Estimated by a model fitted to DFT

Ti(i) carrying total charge +1 in zinc-blende CdTe was studied in ML-predicted HSE06, where its kinetic barrier to long-range diffusion equals 1.04 eV.
Within ML-HSE06, the nearest-neighbour pair of a single In atom replacing Si and P occupying one Si site in beta-Si3N4 [P63/m] is found to have a charge-conserving binding energy for In_Si(0) + P_Si(+1) → In_Si–P_Si(+1) of 0.38 eV.
Re_Zn with a neighbouring V_Zn carrying total charge -1 in wurtzite ZnO was studied in surrogate r2SCAN, where its migration barrier equals 1.82 eV.
A complex of zinc in place of one germanium atom and a V_Ge vacancy in diamond-cubic Ge was studied in ML-estimated HSE06, where its reaction energy gain for Zn_Ge(-2) + v_Ge(0) + h⁺ → Zn_Ge–v_Ge(-1) equals 1.28 eV.
Within ML-predicted r2SCAN, As_C + V_C complex with charge -1 in SiC (4H) is found to have a hopping barrier for long-range diffusion of 3.99 eV.
Within surrogate HSE06, a complex of B in place of one La atom and Y substituting for Al in rhombohedral LaAlO3 is found to have a Fermi-level-dependent binding energy at the conduction band's bottom of 0.86 eV.
Cd on the Zr sublattice directly beside Mg at a site normally held by Zr in monoclinic ZrO2 [P21/c] was studied in ML-predicted HSE06, where its binding energy in the neutral charge state equals 0.96 eV.
The 1NN complex of N at an interstitial site with a single Be interstitial in wurtzite GaN was studied in ML-predicted HSE06, where its neutral complex dissociation energy equals 3.25 eV.
One Sn atom in place of a host Ti atom paired with the Na_Ti substitutional defect at nearest-neighbour distance in anatase TiO2 was studied in ML-estimated HSE06, where its energy gain upon Na_Ti(-1) + Sn_Ti(0) → Na_Ti–Sn_Ti(-1) equals 0.1 eV.
The P_Sn-Sb_Sn complex in rutile SnO2 [P42/mnm] was studied in ML-predicted HSE06, where its binding energy (positive if they attract) (Fermi level at mid-gap) equals -0.23 eV.
Within estimated HSE06, the +2 state of interstitial Ge in SrTiO3 [I4/mcm] (tetragonal) is found to have a migration barrier of 1.04 eV.
The Sr_Al-Ta_Al complex in wurtzite AlN was studied in surrogate HSE06, where its binding energy (Fermi level at the conduction band's bottom) equals 0.03 eV.
Co_i, q = +1 in BN (hexagonal) was studied in ML-r2SCAN, where its migration barrier equals 0.21 eV.
Within surrogate HSE06, Cl substituting for S in the first coordination shell of F substituting for S in 2H-MoS2 [P63/mmc] is found to have a E_B (neutral) of 0.49 eV.
A complex of one Cr atom in an interstitial position and Mg on the In sublattice at nearest-neighbour separation in bixbyite In2O3 was studied in surrogate HSE06 (remark: shallow levels aren't counted), where its +2/+1 level relative to the VBM equals 1.84 eV.
Au_i, q = +3 in Ga2O3 (β-phase) was studied in ML-estimated HSE06, where its kinetic barrier to long-range diffusion equals 1.13 eV.
A Cl_i interstitial beside substitutional Se on the O sublattice in orthorhombic Si2N2O was studied in ML-HSE06 (remark: shallow levels aren't counted), where its (0/-1) level measured from the valence band maximum equals 2.69 eV.
Within ML-predicted HSE06, a nearest-neighbor pair of substitutional La on the Hf sublattice and a F_O substitution in monoclinic HfO2 is found to have a binding energy (positive if they attract) (F_O(-1) + La_Hf(-1) → F_O–La_Hf(-2)) of 0.54 eV.
Within estimated HSE06, the P_O-V_O pair in alpha-Al2O3 [R-3c] (remark: shallow levels aren't counted) is found to have an energy of the +5/+4 transition above the valence band top of 0.95 eV.
Diffusing Hf interstitials [0] in zinc-blende ZnS was studied in ML-estimated r2SCAN, where its activation energy for migration equals 1.17 eV.
An empty O lattice site directly beside La substituting for Be in bromellite (BeO) was studied in surrogate HSE06, where its defect-pair binding energy for La_Be(+1) + v_O(+1) → La_Be–v_O(+2) equals 1.97 eV.
Within ML-estimated HSE06, F replacing a Sb atom paired with an Y_Ga substitution in zinc-blende GaSb [F-43m] (remark: shallow levels aren't counted) is found to have a thermodynamic +1/0 level above the valence band of 0.21 eV.
Hf migration by the interstitial mechanism in InP [F-43m] (zinc-blende, charge 0) was studied in estimated r2SCAN, where its migration energy equals 1.51 eV.
Mg migration by the vacancy mechanism in ZnTe [F-43m] (zinc-blende, on Zn's site, paired with a vacancy of Zn, charge -2) was studied in ML-predicted HSE06, where its migration enthalpy equals 1.25 eV.